Estimated by a model fitted to DFT

When the nearest-neighbour pair of one Ni atom in an interstitial position and Li substituting for Hf in monoclinic HfO2 is calculated with ML-predicted HSE06, the binding energy when E_F lies at the host's own trapped hole's level is 0.72 eV. We ran ML-HSE06 on the nearest-neighbour configuration of one P atom in place of a host N atom and the I_N substitutional defect in wurtzite GaN and found that its association energy for I_N(+2) + P_N(0) → I_N–P_N(+2) is 0.06 eV. When a complex of a La_Al substitution and a sodium atom at an interstitial site in α-Al2O3 is calculated with ML-estimated HSE06, the binding energy for E_F pinned at the valence band's top is -0.29 eV. When As on N's site next to interstitial N in 2H-AlN is calculated with ML-estimated HSE06, the binding energy, neutral complex from neutral partners is 0.61 eV. We ran ML-predicted HSE06 on a complex of Ag replacing a C atom and In in place of one C atom in 4H-SiC and found that its binding energy (attraction positive) for Ag_C(+1) + In_C(0) → Ag_C–In_C(+1) is 1.4 eV. We ran ML-predicted HSE06 on the C_As-Cu_i pair in zinc-blende BAs and found that its binding energy (positive if they attract) (C_As(-1) + Cu_i(+1) → C_As–Cu_i(0)) is 1.04 eV. We ran ML-HSE06 on a single Nb atom replacing In as a nearest neighbour of Hf on the Zn sublattice in crystalline InGaZnO4, with Ga and Zn ordered in rows and found that its charge-neutral pair binding energy is -0.84 eV. We ran ML-estimated HSE06 on a complex of a Ga atom occupying a Mo site and a Ni atom at an interstitial site in bulk 2H-MoS2 and found that its charge-conserving binding energy for Ga_Mo(-2) + Ni_i(+1) → Ga_Mo–Ni_i(-1) is 1.38 eV. When Cd at a Zn site next to a F atom at an interstitial site in B4 ZnO is calculated with estimated HSE06, the fixed-charge binding energy (q = -1) is 0.19 eV. When one Cd atom in place of a host Ga atom in the first coordination shell of Be substituting for Ga in zinc-blende GaAs in F-43m is calculated with surrogate HSE06, the binding energy at E_F = the valence band's top is -0.24 eV. When Na on the Si site paired with Se on the O site in α-quartz SiO2 is calculated with ML-estimated HSE06, the binding energy associated with Na_Si(+1) + Se_O(+1) → Na_Si–Se_O(+2) is 6.5 eV. We ran ML-estimated HSE06 on Zr on Ge's site next to a vacancy of Ge in quartz-type GeO2 and found that its binding energy (positive if they attract) (Zr_Ge(0) + v_Ge(0) → Zr_Ge–v_Ge(0)) is 1.72 eV. We ran ML-estimated HSE06 on a complex of substitutional Se on the O site and Al on the Sn sublattice at nearest-neighbour separation in cassiterite (SnO2) and found that its energy lowering upon pairing, Al_Sn(+1) + Se_O(+2) → Al_Sn–Se_O(+3) is 3.03 eV.